Neural-network predictions:

With ML-r2SCAN with HSE06 band edges, we obtain for the point defect Rh_{Pb} in Pb₂NbO₂(SeO₃)₂Cl (P2₁, monoclinic) (in the growth that favours it most) (remark: further charges may be stable) a formation energy for EF in the middle of the band gap of 1.93 eV.
Calculations on double-layer CaI₂ with ML-r2SCAN+rVV10 (remark: this method failed a lab check) yield a work of adhesion of 0.163 J/m².
Calculations on the barium orthotitanate (001)/rubidium chloride (100) heterojunction, coincidence cell 2 with ML-r2SCAN+rVV10 with HSE06 band edges yield a valence band lineup (film measured from the substrate) of 1.24 eV.
With ML-PBEsol, we obtain for TiCr11Ga3Si (Cm) a modulus of rigidity (G) of 114 GPa.